Machine-learning estimates, not calculations

| Crystal | Functional | Remark | Work of separation [J m-2] |
|---|---|---|---|
| AuSn4(010) [Ccce]/ScPd3(100) [Pm-3m] junction | ML-r2SCAN+rVV10 | - | 2.67 |
| Pm-3m RbAu(100) on Pm-3m KMgH3(100) | ML-r2SCAN+rVV10 | - | 0.79 |
| R-3m SrCN2(01-12) on P21/c La2Si2O7(011) | ML-r2SCAN+rVV10 | - | 0.95 |
| Im-3m Nb(110) on Cc Cu2SnS3(010) | ML-r2SCAN+rVV10 | this method failed a lab check: work of separation | 3.29 |
| ZnAl2O4(110) [Fd-3m]/ZnSnP2(110) [I-42d] junction | ML-r2SCAN+rVV10 | - | 1.12 |
| HfB2(11-20) [P6/mmm]/Ga2O3(01-12) [R-3c] junction | ML-r2SCAN+rVV10 | this method failed a lab check: work of separation | 2.74 |
| Pm-3m TbZn(111) on F-43m BN(110) | ML-r2SCAN+rVV10 | this method failed a lab check: work of separation | 1.79 |
| Nb5B6(010) [Cmmm]/NbGa3(112) [I4/mmm] junction | ML-r2SCAN+rVV10 | - | 3.9 |